These calculated values have been blurred a little, so none is exact

{"compound": "monoclinic ZrO2", "system": "Sr on the Zr sublattice paired with the Sr-on-Zr substitution at nearest-neighbour distance", "method": "approximate HSE06", "remark": "the host may rearrange around Sr_Zr–Sr_Zr(0); the host may rearrange around Sr_Zr(0)", "binding energy of the pair in charge state 0 [eV]": 1.4}
{"compound": "monoclinic Ga2O3", "system": "Ca at a site normally held by Ga and the V_O defect side by side", "method": "approximate HSE06", "+2/+1 transition level relative to the CBM (downward) [eV]": 4.08}
{"compound": "monoclinic HfO2", "system": "vacancy on the O sublattice in the first coordination shell of one La atom in place of a host Hf atom", "method": "approximate HSE06", "position of the -1/-2 level above the VBM [eV]": 5.59}
{"compound": "α-Al2O3", "space_group": "R-3c", "system": "Zr substituting for Al next to Zr at a site normally held by Al", "method": "approximate HSE06", "pair binding energy (Zr_Al(-1) + Zr_Al(0) → Zr_Al–Zr_Al(-1)) [eV]": 2.41}
{"compound": "Hf0.5Zr0.5O2 in hafnia's polar orthorhombic form, with Hf and Zr in alternate (001) planes", "system": "Ti at a site normally held by Hf adjacent to Y substituting for Hf", "method": "approximate HSE06", "charge-conserving binding energy for Ti_Hf(0) + Y_Hf(-1) → Ti_Hf–Y_Hf(-1) [eV]": 0.1}
{"compound": "TiO2", "space_group": "I41/amd", "system": "interstitially diffusing Br carrying total charge +1, anatase", "method": "approximate HSE06", "migration enthalpy (in all three dimensions) [eV]": 1.06}
{"compound": "wurtzite GaN", "space_group": "P63mc", "system": "Fe on Ga's site next to interstitial H", "method": "approximate HSE06", "energy gain upon Fe_Ga(-1) + H_i(+1) → Fe_Ga–H_i(0) [eV]": 1.6}
{"compound": "diamond cubic Si", "space_group": "Fd-3m", "system": "Ga on Si's site next to S on Si's site", "method": "approximate HSE06", "transition level for +1/0 relative to the VBM [eV]": 0.75}
{"compound": "B1 MgO", "system": "Sc at a site normally held by Mg with N occupying one O site as its nearest neighbour", "method": "approximate HSE06", "binding energy (positive if they attract) (between neutral defects) [eV]": 4.82}
{"compound": "wurtzite AlN", "space_group": "P63mc", "system": "Al vacancy with substitutional S on the N site as its nearest neighbour", "method": "approximate HSE06", "remark": "S_N–v_Al can rearrange into a lower defect; v_Al can rearrange into a lower defect", "neutral binding energy [eV]": 6.11}
{"compound": "4H-SiC", "system": "Si vacancy as a nearest neighbour of Ti at a site normally held by Si", "method": "approximate HSE06", "remark": "Ti_Si–v_Si can rearrange into a lower defect", "-2/-3 ionization level above the VBM [eV]": 2.6}
{"compound": "cubic BN", "system": "S at a N site beside a C atom occupying a B site", "method": "approximate HSE06", "remark": "C_B–S_N(0) can rearrange into a lower defect; C_B–S_N can rearrange into a lower defect", "position of the +1/0 level above the VBM [eV]": 4.05}
{"compound": "bixbyite In2O3", "system": "Si on In's site next to interstitial O", "method": "approximate HSE06", "binding energy (positive if they attract) (Si_In(+1) + O_i(+1) → Si_In–O_i(+2)) [eV]": 0.36}
{"compound": "cubic GaP", "system": "Mg_Ga-S_P complex", "method": "approximate HSE06", "binding energy (positive if they attract) (between neutral defects) [eV]": 2.63}
{"compound": "rhombohedral LaAlO3", "space_group": "R-3c", "system": "Ca on La's site next to a vacancy of O", "method": "approximate HSE06", "equilibrium binding energy at the conduction band's bottom [eV]": 0.2}
{"compound": "zinc-blende GaAs", "system": "Se_As-Si_Ga complex", "method": "approximate HSE06", "binding energy for all-neutral constituents [eV]": 0.16}
{"compound": "ZnTe", "space_group": "F-43m", "system": "S migration by the interstitial mechanism, zinc-blende, charge -2", "method": "approximate r2SCAN", "migration energy (in all three dimensions) [eV]": 1.79}
{"compound": "In0.5Ga0.5As, with In and Ga in alternate (001) planes (the real alloy is mostly random)", "system": "Te_As-H_i complex", "method": "approximate HSE06", "remark": "the host may rearrange around Te_As–H_i(0)", "neutral binding energy [eV]": -0.03}
{"compound": "rutile SnO2", "system": "nearest-neighbour pair of the Zn-on-Sn substitution and substitutional Ta on the Sn site", "method": "approximate HSE06", "thermodynamic charge transition level (+1/0) from the valence band [eV]": 0.22}
{"compound": "fluorite CaF2", "system": "V_Ca-V_Ca pair", "method": "approximate HSE06", "remark": "the host may rearrange around v_Ca–v_Ca(0); the host may rearrange around v_Ca(0)", "binding energy with pair and constituents neutral [eV]": 1.21}
{"compound": "alpha-quartz SiO2", "system": "B_Si substitutional defect with Zr occupying one Si site as its nearest neighbour", "method": "approximate HSE06", "remark": "the host may rearrange around B_Si–Zr_Si(+1)", "binding energy associated with B_Si(+1) + Zr_Si(0) → B_Si–Zr_Si(+1) [eV]": 0.67}
{"compound": "2H-WSe2", "space_group": "P63/mmc", "system": "nearest-neighbour pair of the Se monovacancy and Cl occupying one Se site", "method": "approximate HSE06", "transition level above valence band (+1/0) [eV]": 0.99}
{"compound": "tetragonal SrTiO3", "system": "interstitial H paired with Mg at a site normally held by Ti at nearest-neighbour distance", "method": "approximate HSE06", "remark": "sensitive to the host's soft mode; the perfect host can distort, which the reference lacks; the host may rearrange around Mg_Ti(0)", "binding energy for all-neutral constituents [eV]": 2.28}
{"compound": "GeO2", "system": "diffusing Ni interstitials in the +2 charge state, α-quartz, unpaired electrons: 2", "method": "approximate r2SCAN", "migration barrier (along [0 0 1]) [eV]": 0.56}